Sm6Ta3GaSn18B (P4mm); ML-r2SCAN; r2SCAN plasma frequency 2.85 eV